Task: estimate the ML-r²SCAN with spin–orbit coupling result for CsRb2CaCl5 (space group P21).
Answer: spin-splitting coefficient αCB 0.0715 eV Å

Task: estimate the ML-r²SCAN with spin–orbit coupling result for trifluorosulfonium tetrafluoroborate ((SF3)(BF4)) (space group P21/m).
Answer: spin-splitting coefficient αCB 0.0000 eV Å

Q: What does ML-r²SCAN with spin–orbit coupling give for Ag1 As2 O8 Ta1 (space group C2/m)?
A: The spin-splitting coefficient αCB is 0.0000 eV Å.

Task: estimate the ML-r²SCAN with spin–orbit coupling result for Cu2 Nb1 O5 (space group I4/m).
Answer: spin-splitting coefficient αCB 0.0000 eV Å

Task: estimate the ML-r²SCAN with spin–orbit coupling result for MgGa2Se4 (space group Cccm).
Answer: spin-splitting coefficient αCB 0.0000 eV Å

Q: What does ML-r²SCAN with spin–orbit coupling give for calcium magnesium pyrophosphate (CaMgP2O7) (space group P21/c)?
A: The spin-splitting coefficient αCB is 0.0000 eV Å.

Q: What does ML-r²SCAN with spin–orbit coupling give for Ca1 Cl6 Ge1 Rb2 (space group R3)?
A: The spin-splitting coefficient αCB is 0.1208 eV Å.

Task: estimate the ML-r²SCAN with spin–orbit coupling result for NiZr2O5 (space group Cmcm).
Answer: spin-splitting coefficient αCB 0.0000 eV Å

Q: What does ML-r²SCAN with spin–orbit coupling give for SrMgTa6O17 (space group P21)?
A: The spin-splitting coefficient αCB is 0.1993 eV Å.

Q: What does ML-r²SCAN with spin–orbit coupling give for C6H9NO7Cd (space group P21/c)?
A: The spin-splitting coefficient αCB is 0.0000 eV Å.

Task: estimate the ML-r²SCAN with spin–orbit coupling result for S3 Te1 Tl1 V1 (space group P4/m).
Answer: spin-splitting coefficient αCB 0.0000 eV Å

Q: What does ML-r²SCAN with spin–orbit coupling give for F6 H8 Hf1 V2 (space group P-3m1)?
A: The spin-splitting coefficient αCB is 0.0000 eV Å.

Q: What does ML-r²SCAN with spin–orbit coupling give for RbAu(SO4)2 (space group P21/c)?
A: The spin-splitting coefficient αCB is 0.0000 eV Å.

Q: What does ML-r²SCAN with spin–orbit coupling give for Br1 H9 N10 Te5 (space group P-1)?
A: The spin-splitting coefficient αCB is 0.0000 eV Å.

Task: estimate the ML-r²SCAN with spin–orbit coupling result for Cd1 O6 Si2 Te1 (space group C2/c).
Answer: spin-splitting coefficient αCB 0.0000 eV Å

Q: What does ML-r²SCAN with spin–orbit coupling give for Ba3 In1 Li3 Te6 (space group Cmc21)?
A: The spin-splitting coefficient αCB is 0.1545 eV Å.